Surrogate-model predictions for materials that may not exist (not calculations):

With ML-r²SCAN+rVV10, we obtain for a-TiO$_2$-Al$_2$O$_3$-La$_2$O$_3$ (molar ratio 78.8:12.1:9.1) (remark: a learned potential made the glass) a modulus of elasticity in tension of 120 GPa.
Calculations on Mg3Pt2Al (P4/n) with ML-DFT-r2SCAN yield a bare plasma frequency ω$_{pl}$ of 4.96 eV.
Calculations on Sc20Zr6RhC27 (Fm-3m) with ML-DFT-r2SCAN yield an E$_{form}$ of -0.67 eV atom⁻¹.
Calculations on intermetallic Sc$_5$Co$_4$Sn (P4/mmm) with ML-DFT-r2SCAN yield an estimated E$_{gap}$ of 0.00 eV.